ML-r2SCAN+rVV10 predicts that Sn(100)/ML PtSe2 has an unrelaxed work of adhesion of 0.49 J/m^2.
ML-r2SCANh predicts that Rb2Cd3Br8 in C2/m has an estimated energy band gap of 4.25 eV.
ML-r2SCAN with HSE06 band edges gives TaAl3 on Ge(001) (remark: this method failed a lab check) a barrier height Φ_Bn of 0.49 eV.
an ML model of a dielectric-dependent hybrid + spin-orbit coupling gives the PbHf0.5Ti0.5O3–AgSbO3 heterointerface (substrate: CaZr0.5Ge0.5O3(001)) (remark: this method failed a lab check) a CBM of AgSbO3 relative to PbHf0.5Ti0.5O3 of -2.35 eV.
ML-r2SCAN gives ZrO2 with a crystalline V3WN4 metal gate (remark: a learned potential made the glass; this method failed a lab check) an effective work function of 3.78 eV.
ML-r2SCAN with HSE06's shift gives amorphous Al54Ag46 oxide (remark: a learned potential made the glass; this method failed a lab check) an estimated Tauc gap of 3.03 eV.
ML-r2SCAN with HSE06's shift gives glassy SiO2–Al2O3–B2O3–GeO2 (49.7 mol% SiO2, 21.4 mol% Al2O3, 16.6 mol% B2O3, 12.4 mol% GeO2) (remark: a learned potential made the glass; this method failed a lab check) an estimated Tauc gap of 5.85 eV.
ML-r2SCAN+rVV10 gives cubic HfC(100)/half-Heusler YNiSb(110) (remark: this method failed a lab check) a W_sep of 1.76 J/m^2.
ML-r2SCAN predicts that ScBN2 in R-3c has a bulk modulus K of 195 GPa.
ML-r2SCAN+rVV10 with HSE06 band edges gives the cubic CoAl2O4(110)/β-Mg2Si(110) interface a VBM of CoAl2O4 relative to Mg2Si of -2.62 eV.
ML-r2SCAN+rVV10 predicts that Fe7Ag3 in P4/mmm has a bulk modulus K of 146 GPa.
ML-r2SCAN+rVV10 predicts that a film of Ru(0001) on W-terminated W2B(001) (CuAl2 type) (remark: this method failed a lab check) has a W_sep of 6.14 J/m^2.
ML-r2SCAN gives Ti4WC5 in Amm2 an enthalpy of formation of -0.82 eV atom⁻¹.
ML-HSE06 gives the (010) surface of MnIn(BO3)2 in P-1 (from the bulk band edges) an ionization energy of 7.72 eV.
ML-HSE06 predicts that antisite bismuth on the magnesium sublattice in Mg6Bi3As in P-3m1 (remark: further charges may be stable) has a donor level (0/+1) above E_v of 0.45 eV.
ML-r2SCAN+rVV10 predicts that Y2PdSb4 in P-4m2 has a bulk modulus K of 76 GPa.
ML-r2SCAN+U gives the (110) KMnGe2O6 surface in C2/c (from the bulk band edges) an ionization energy of 5.57 eV.
ML-r2SCAN with HSE06 band edges predicts that Ge on B's site in YBS3O12 in C2/c (in the growth that favours it most) (remark: further charges may be stable) has a defect formation energy with E_F halfway between the VBM and CBM of 1.82 eV.
ML-r2SCAN+rVV10 predicts that MoSi2(110)/ML α-In2Se3 (octahedral In down) has an unrelaxed work of adhesion of 1.24 J/m^2.
ML-r2SCAN gives a neutral manganese vacancy in MnMgHf3N5 in Cm (Mn-rich) a defect formation energy of 0.44 eV.
ML-r2SCAN+rVV10 with HSE06 band edges gives cubic YPt3(110) on cubic ZrO2(111) (remark: this method failed a lab check) a barrier height Φ_Bn of 1.59 eV.
ML-r2SCAN predicts that La(HSeO4)3 in P6_3 has an effective mass of a hole (m*_h) of 17.8 m_e.
ML-r2SCAN with HSE06 band edges gives a native hydrogen interstitial in Bi(SeO3)(OH) in P-1 (in the growth that favours it most) (remark: further charges may be stable) a defect formation energy with E_F halfway between the VBM and CBM of 0.75 eV.
ML-r2SCAN gives TiPt3 in contact with CdSe(0001) an interface energy per unit area of 1.02 J/m^2.